Estimated by a model fitted to DFT

* P6/mmm NbB2(0001) on C2/m CoGe(001): ML-predicted r2SCAN+rVV10 interfacial work of separation 4.63 J/m²
* P63/mmc Sr(10-10) on P-6m2 MoC(11-20): ML-predicted r2SCAN+rVV10 interfacial work of separation 2.12 J/m²
* FePt(101) [P4/mmm] grown on SiO₂(101̄0) [P3₂21]: ML-predicted r2SCAN+rVV10 (remark: this method failed a lab check: work of separation) interfacial work of separation 2.06 J/m²
* YGa₂(0001) [P6/mmm] grown on Ba₂HfS₄(001) [I4/mmm]: ML-predicted r2SCAN+rVV10 (remark: this method failed a lab check: work of separation) interfacial work of separation 1.2 J/m²
* ScB₂(0001) [P6/mmm] grown on Y₂C₃(110) [I4̄3d]: ML-predicted r2SCAN+rVV10 interfacial work of separation 3.75 J/m²
* Be(0001) in contact with TaN-terminated Ta₂N(101̄1) (ε-Fe2N type): ML-predicted r2SCAN+rVV10 (remark: this method has passed no lab check, and failed one on pairs that react) interfacial work of separation 2.66 J/m²
* WB(001) [I4₁/amd] grown on Al₂O₃(011̄2) [R3̄c]: ML-predicted r2SCAN+rVV10 (remark: this method failed a lab check: work of separation) interfacial work of separation 1.56 J/m²
* Ca(100) [Fm3̄m] grown on ScSe(100) [Fm3̄m]: ML-predicted r2SCAN+rVV10 interfacial work of separation 1.11 J/m²
* YbHg(100) [Pm3̄m] grown on Mo₃Ga(111) [Pm3̄n]: ML-predicted r2SCAN+rVV10 interfacial work of separation 2.87 J/m²
* Ta₃AlC₂(0001) [P6₃/mmc] grown on BaMoO₃(110) [Pm3̄m]: ML-predicted r2SCAN+rVV10 interfacial work of separation 2.68 J/m²
* Zr₅Si₃(101̄0) [P6₃/mcm] grown on RuB₂(110) [Pmmn]: ML-predicted r2SCAN+rVV10 interfacial work of separation 4.42 J/m²
* C(0001) [P6₃/mmc] grown on YAg(111) [Pm3̄m]: ML-predicted r2SCAN+rVV10 interfacial work of separation 0.94 J/m²
* LiPb(101̄1) [R3̄m] grown on ScNi₂(100) [Fd3̄m]: ML-predicted r2SCAN+rVV10 interfacial work of separation 2.19 J/m²
* MgAg(110) [Pm3̄m] grown on NbO(100) [Pm3̄m]: ML-predicted r2SCAN+rVV10 interfacial work of separation 2.21 J/m²
* Be(101̄1) [P6₃/mmc] grown on Co₂FeAl(110) [Fm3̄m]: ML-predicted r2SCAN+rVV10 interfacial work of separation 4.3 J/m²
* W(100) [Im3̄m] grown on Hf₃AlN(010) [Cmcm]: ML-predicted r2SCAN+rVV10 interfacial work of separation 5.18 J/m²
* Cu₃Au(110) [Pm3̄m] grown on YCu₅(101̄0) [P6/mmm]: ML-predicted r2SCAN+rVV10 interfacial work of separation 3.03 J/m²
* Pm-3m YZn(100) on Pm-3m CsPbCl3(100): ML-predicted r2SCAN+rVV10 (remark: this method failed a lab check: work of separation) interfacial work of separation 1.73 J/m²
* PbSe(100) [Fm3̄m] grown on TiNiSn(110) [F4̄3m]: ML-predicted r2SCAN+rVV10 interfacial work of separation 1.5 J/m²
* Pa(110) [I4/mmm] grown on Li(100) [Im3̄m]: ML-predicted r2SCAN+rVV10 interfacial work of separation 2.37 J/m²
* TiAl(101) in contact with ZrO₂(111) (baddeleyite structure): ML-predicted r2SCAN+rVV10 (remark: this method failed a lab check: a work of adhesion's change between two substrates) interfacial work of separation 1.77 J/m²
* YbIn(100) [Pm3̄m] grown on Zr₂Ni(110) [I4/mcm]: ML-predicted r2SCAN+rVV10 interfacial work of separation 2.94 J/m²
* R-3m Ti8C5(01-12) on Pnma MoO3(100): ML-predicted r2SCAN+rVV10 (remark: this method failed a lab check: work of separation) interfacial work of separation 2.73 J/m²
* MnIr(112) [P4/mmm] grown on MgF₂(100) [P4₂/mnm]: ML-predicted r2SCAN+rVV10 (remark: this method failed a lab check: work of separation) interfacial work of separation 0.61 J/m²
* P63/mmc WS2(0001) on R-3m KLaO2(0001): ML-predicted r2SCAN+rVV10 interfacial work of separation 0.26 J/m²
* TmIn₃(110) [Pm3̄m] grown on VNi₃(112) [I4/mmm]: ML-predicted r2SCAN+rVV10 interfacial work of separation 2.96 J/m²
* R3m NiS(11-20) on I41/amd NbBO4(100): ML-predicted r2SCAN+rVV10 (remark: this method failed a lab check: work of separation) interfacial work of separation 0.96 J/m²
* ScS(100) [Fm3̄m] grown on NaBr(100) [Fm3̄m]: ML-predicted r2SCAN+rVV10 (remark: this method failed a lab check: work of separation) interfacial work of separation 0.25 J/m²
* V₂GaC(0001) [P6₃/mmc] grown on ScPt(110) [Pm3̄m]: ML-predicted r2SCAN+rVV10 interfacial work of separation 3.59 J/m²
* C2/m TaSb2(001) on R-3m KLaO2(10-14): ML-predicted r2SCAN+rVV10 (remark: this method failed a lab check: work of separation) interfacial work of separation 1.1 J/m²
* ScB₂(112̄0) [P6/mmm] grown on Cu(111) [Fm3̄m]: ML-predicted r2SCAN+rVV10 interfacial work of separation 3.43 J/m²
* ScGe(001) [Cmcm] grown on WSe₂(0001) [P6₃/mmc]: ML-predicted r2SCAN+rVV10 (remark: this method failed a lab check: work of separation) interfacial work of separation 0.51 J/m²